Surrogate-model predictions for known or invented materials (not calculations)

When a Ru₂B₃ contact to CdS(0001) is calculated with ML-r²SCAN, the interfacial energy is 1.1 J/m2.

When Cu2As on ZnTe(110) is calculated with ML-r²SCAN, the interfacial energy is 0.5 J/m2.

When Dy on 3C-SiC(110) is calculated with ML-r²SCAN, the interfacial energy is 0.8 J/m2.

We ran ML-r²SCAN on a ScSe contact to ZnS(110) and found that its interfacial energy is -0.7 J/m2.

We ran ML-r²SCAN on a ScZn contact to Si(001), with Sc segregated at the interface and found that its interfacial energy is -0.2 J/m2.

When a PdSn₃ contact to AlN(000-1) is calculated with ML-r²SCAN, the interfacial energy is 1.7 J/m2.

We ran ML-r²SCAN on a V₂H contact to c-BN(001) and found that its interfacial energy is 2.9 J/m2.

When a ZrZn₂ contact to Ge(110) is calculated with ML-r²SCAN, the interfacial energy is 0.3 J/m2.

When Ba on GaN(10-10) is calculated with ML-r²SCAN, the interfacial energy is 0.5 J/m2.

We ran ML-r²SCAN on a TaRu contact to CdS(0001) and found that its interfacial energy is 0.2 J/m2.

When a PtSi contact to GaAs(001) is calculated with ML-r²SCAN, the interfacial energy is 0.8 J/m2.

We ran ML-r²SCAN on a Ho contact to In₂AsP(001) and found that its interfacial energy is -3.5 J/m2.